* Cs2NaFeCl6 [R-3m], (01-15) surface: ML-r2SCAN+U ionization potential 6.64 eV
* (102̄) Ra₂Zn(PO₄)₂ surface [#14]: ML-r2SCAN ionization potential 5.48 eV
* (112̄0) BaCa₆O(SbO₄)₄ surface [#166]: ML-r2SCAN ionization potential 4.75 eV
* silver beryllium aluminum selenide AgBeAlSe₃ [#1], (11̄0) facet: ML-r2SCAN+rVV10 ionization potential 6.00 eV
* (110) Ag₂AsCO₂F₆ surface [#15]: ML-r2SCAN ionization potential 7.07 eV
* HfTi2O6 [P42/mnm], (110) surface: ML-r2SCAN ionization potential 7.70 eV
* (110) S₂O₅F₂ surface [#114]: ML-r2SCAN+rVV10 ionization potential 9.30 eV
* (112̄6) SrMgAt₄ surface [#166]: ML-r2SCAN+rVV10 ionization potential 5.95 eV
* ThSe3 [P21/m], (014) surface: ML-r2SCAN+rVV10 ionization potential 5.76 eV
* HfOS [P4/nmm], (001) surface: ML-r2SCAN ionization potential 7.00 eV
* (123) TiP₇O₁₆ surface [#71]: ML-r2SCAN ionization potential 5.14 eV
* gallium sulfide GaS [#194], (101̄2) facet: ML-r2SCAN+rVV10 ionization potential 5.95 eV
* LiZn2InO4 [I-42m], (001) surface: ML-r2SCAN ionization potential 5.64 eV
* Sm4CdZnPd2O12 [P-1], (113) surface: ML-r2SCAN (remark: 4f levels left out) ionization potential 5.80 eV
* (001) Na₂SbAsO₆ surface [#74]: ML-r2SCAN ionization potential 5.89 eV
* (010) C₁₂H₇NO₃ surface [#2]: ML-r2SCAN+rVV10 ionization potential 5.52 eV